Approximate values: calculated results with some random noise added.

At the approximate HSE06 level, the metastable transition level below conduction band (-2/-3) for Sn on Hf's site next to Y on Hf's site in monoclinic HfO2 (P21/c) is 1.35 eV.
Evaluating the binding energy (positive if they attract) (Be_Ga(-1) + F_N(+2) → Be_Ga–F_N(+1)) for Be on Ga's site next to F on N's site in wurtzite GaN (P63mc) with approximate r²SCAN gives about 1.66 eV.
If you need the conduction offset (film less substrate) for a corundum-type Cr2O3(0001)/t-HfO2(001) junction, approximate r2SCAN+rVV10 with HSE06 band edges gives 0.37 eV.
The approximate r2SCAN+rVV10 with HSE06 band edges functional places the valence offset (film less substrate) for a cubic ZnS(110)/tetragonal BaWO4(001) junction at 2.9 eV.
In this work, the lowest energy found relative to the nearest pair (charge -2, 4.54 Å apart) for the complex formed by a magnesium atom occupying a hafnium lattice site and a titanium atom occupying a hafnium lattice site in monoclinic HfO2 at the approximate r²SCAN level is 0.29 eV.
If approximate r2SCAN+rVV10 with HSE06 band edges is used for ZrSeS on WTe2 (remark: unreliable, as it has next to no gap), the resulting electron barrier from the lower sheet into the upper is -1.5 eV.
Question: For the complex formed by substitutional antimony and the carbon interstitial in diamond cubic Si, what is the binding energy (positive if they attract) (Sb_Si(+1) + C_i(-1) + e⁻ → Sb_Si–C_i(-1)) in approximate HSE06? Answer: about 0.5 eV.
Within approximate r²SCAN, the lowest energy found relative to the nearest pair (charge +2, 5.08 Å apart) for the complex formed by a chlorine atom occupying a sulfur lattice site and a rhenium atom occupying a molybdenum lattice site in 2H-MoS2 (P6_3/mmc, hexagonal) comes to -0.42 eV.
[approximate HSE06] The segregation energy (from the interior of Ge) for B in place of Ge at the interface of GaAs on Ge(110) (1.46×10¹⁴ per cm²) is about 0.02 eV.
